Machine-learning estimates for real and hypothetical materials (not simulated directly)

## VSe₂ contact to 1L-SnS
ML-r²SCAN+rVV10 with HSE06 band edges results
remark: this method failed a lab check
n-type Schottky barrier: 1.78 eV

## Mg(10-10) contact to 1L-WS₂
ML-r²SCAN+rVV10 with HSE06 band edges results
remark: this method failed a lab check
n-type Schottky barrier: 0.39 eV

## HfTe₂ contact to 1L-SnSe
ML-r²SCAN+rVV10 with HSE06 band edges results
remark: this method failed a lab check
n-type Schottky barrier: 1.44 eV

## TiC(100) contact to 1L-α-In₂Se₃ (octahedral In down)
ML-r²SCAN+rVV10 with HSE06 band edges results
remark: this method failed a lab check
n-type Schottky barrier: -0.37 eV

## Cu₃Au(111) contact to 1L-Sb₂Te₃
ML-r²SCAN+rVV10 with HSE06 band edges results
remark: this method failed a lab check
n-type Schottky barrier: -0.26 eV

## AuAl₂(111) contact to 1L-SnSe
ML-r²SCAN+rVV10 with HSE06 band edges results
remark: this method failed a lab check
n-type Schottky barrier: 0.67 eV

## NiSi₂(111) contact to 1L-TiS₃
ML-r²SCAN+rVV10 with HSE06 band edges results
remark: this method failed a lab check
n-type Schottky barrier: 0.21 eV

## Ti₃C₂Cl₂ contact to 1L-h-BN
ML-r²SCAN+rVV10 with HSE06 band edges results
remark: this method failed a lab check
n-type Schottky barrier: 3.57 eV

## monolayer GaSe on TiS2
ML-r²SCAN+rVV10 with HSE06 band edges results
remark: this method failed a lab check
n-type Schottky barrier: 2.39 eV

## TaN(110) contact to 1L-arsenene
ML-r²SCAN+rVV10 with HSE06 band edges results
remark: this method failed a lab check
n-type Schottky barrier: 0.92 eV

## Mo(110) contact to 1L-PdSe₂
ML-r²SCAN+rVV10 with HSE06 band edges results
remark: this method failed a lab check
n-type Schottky barrier: 1.12 eV

## monolayer PtTe2 on Pt(100)
ML-r²SCAN+rVV10 with HSE06 band edges results
remark: this method failed a lab check
n-type Schottky barrier: 1.00 eV